Machine-learning estimates, not calculations

With ML-estimated r2SCAN+rVV10, we obtain for trigonal SiTe₂(0001) on face-centered cubic Ni(100) an ideal work of separation (W_sep) of 2.35 J/m2.

With ML-estimated r2SCAN+rVV10, we obtain for Fm-3m CoSi2(111) on I4/mcm Pt3Ge(101) an ideal work of separation (W_sep) of 3.3 J/m2.

With ML-estimated r2SCAN+rVV10, we obtain for tetragonal Zr₅Te₄(100) on cubic ZnSe(110) (remark: this method failed a lab check: work of separation) an ideal work of separation (W_sep) of 0.75 J/m2.

With ML-estimated r2SCAN+rVV10, we obtain for monoclinic NbTe₂(101̄) on B2 TmTl(110) an ideal work of separation (W_sep) of 1.18 J/m2.

With ML-estimated r2SCAN+rVV10, we obtain for the Ce(001)/YAlO₃(010) interface (remark: this method failed a lab check: a work of adhesion's change between two substrates) a separation work of 2.91 J/m2.

Calculations on hexagonal Be(0001) on tetragonal Ti₅Se₄(110) with ML-estimated r2SCAN+rVV10 yield an ideal work of separation (W_sep) of 1.22 J/m2.

Calculations on rhombohedral NaHF₂(112̄0) on trigonal BaMg₂As₂(0001) with ML-estimated r2SCAN+rVV10 yield an ideal work of separation (W_sep) of 0.67 J/m2.

With ML-estimated r2SCAN+rVV10, we obtain for rhombohedral Ni₃C(112̄3) on tetragonal Ba₄Sb₂O(001) (remark: this method failed a lab check: work of separation) an ideal work of separation (W_sep) of 1.54 J/m2.

Calculations on cubic TaN(100) on tetragonal SnO₂(100) with ML-estimated r2SCAN+rVV10 (remark: this method failed a lab check: work of separation) yield an ideal work of separation (W_sep) of 3.05 J/m2.

With ML-estimated r2SCAN+rVV10, we obtain for cubic SrTiO₃(110) on cubic LiBr(110) an ideal work of separation (W_sep) of 1.11 J/m2.

Calculations on Pm-3m ScPt3(111) on P63/mmc LiNbO2(0001) with ML-estimated r2SCAN+rVV10 (remark: this method failed a lab check: work of separation) yield an ideal work of separation (W_sep) of 1.54 J/m2.

Calculations on the Ca(001)/WSi₂(110) interface with ML-estimated r2SCAN+rVV10 (remark: this method has passed no lab check, and failed one on pairs that react) yield a separation work of 2.13 J/m2.

Calculations on orthorhombic YGe₃(010) on face-centered cubic Pt(110) with ML-estimated r2SCAN+rVV10 yield an ideal work of separation (W_sep) of 5.07 J/m2.

With ML-estimated r2SCAN+rVV10, we obtain for Fe(110) on SnO2(100) (rutile structure) (remark: this method failed a lab check: a work of adhesion's change between two substrates) a separation work of 2.99 J/m2.

Calculations on the Fe(110)/MoO₂(010) interface with ML-estimated r2SCAN+rVV10 (remark: this method has passed no lab check, and failed one on pairs that react) yield a separation work of 2.37 J/m2.

Calculations on TiN(001) on BeAl2O4(100) (olivine structure) with ML-estimated r2SCAN+rVV10 (remark: this method failed a lab check: a work of adhesion's change between two substrates) yield a separation work of 1.13 J/m2.

Calculations on trigonal PtSe₂(0001) on tetragonal TeO₂(110) with ML-estimated r2SCAN+rVV10 (remark: this method failed a lab check: work of separation) yield an ideal work of separation (W_sep) of 0.24 J/m2.

With ML-estimated r2SCAN+rVV10, we obtain for tetragonal WSi₂(110) on tetragonal Cs₂HgO₂(110) (remark: this method failed a lab check: work of separation) an ideal work of separation (W_sep) of 1.43 J/m2.

With ML-estimated r2SCAN+rVV10, we obtain for hexagonal Re(101̄0) on hexagonal NbB₂(0001) an ideal work of separation (W_sep) of 6.02 J/m2.

With ML-estimated r2SCAN+rVV10, we obtain for orthorhombic Pd₃B(010) on cubic LaMg(111) an ideal work of separation (W_sep) of 3.61 J/m2.

With ML-estimated r2SCAN+rVV10, we obtain for α-Ti₂Se(100) on rhombohedral LiPb(112̄0) an ideal work of separation (W_sep) of 1.69 J/m2.

With ML-estimated r2SCAN+rVV10, we obtain for Pm-3n V3Si(111) on P213 PdGa(111) an ideal work of separation (W_sep) of 4.43 J/m2.

With ML-estimated r2SCAN+rVV10, we obtain for hexagonal TaB₂(101̄1) on tetragonal BaTe₃(100) (remark: this method failed a lab check: work of separation) an ideal work of separation (W_sep) of 1.38 J/m2.

With ML-estimated r2SCAN+rVV10, we obtain for body-centered cubic Mo(100) on rhombohedral KNdTe₂(101̄1) (remark: this method failed a lab check: work of separation) an ideal work of separation (W_sep) of 1.22 J/m2.

Calculations on cubic NbO(100) on orthorhombic ZrGe₂(010) with ML-estimated r2SCAN+rVV10 yield an ideal work of separation (W_sep) of 3.67 J/m2.

With ML-estimated r2SCAN+rVV10, we obtain for W(110) on ReB2(11−20) (rhenium diboride structure) (remark: this method has passed no lab check, and failed one on pairs that react) a separation work of 5.84 J/m2.

Calculations on P-4m2 InGaSb2(100) [zincblende (110)] on P63/mmc AgCoO2(0001) with ML-estimated r2SCAN+rVV10 yield an ideal work of separation (W_sep) of 1.56 J/m2.

Calculations on the Nb(110)/graphite-structured C(0001) interface with ML-estimated r2SCAN+rVV10 (remark: this method failed its lab check) yield a separation work of 1 J/m2.

Calculations on hexagonal Ho(101̄1) on hexagonal Pt₂Ge(101̄0) with ML-estimated r2SCAN+rVV10 yield an ideal work of separation (W_sep) of 4.13 J/m2.

Calculations on P6422 TaSi2(0001) on Fm-3m Co(100) with ML-estimated r2SCAN+rVV10 yield an ideal work of separation (W_sep) of 5.26 J/m2.

Calculations on monoclinic MoO₂(010) on trigonal AgScSe₂(101̄2) with ML-estimated r2SCAN+rVV10 (remark: this method failed a lab check: work of separation) yield an ideal work of separation (W_sep) of 0.51 J/m2.

Calculations on the Cu₃Au(111)/Nb₂O₅(100) interface with ML-estimated r2SCAN+rVV10 (remark: this method failed a lab check: a work of adhesion's change between two substrates) yield a separation work of 1.2 J/m2.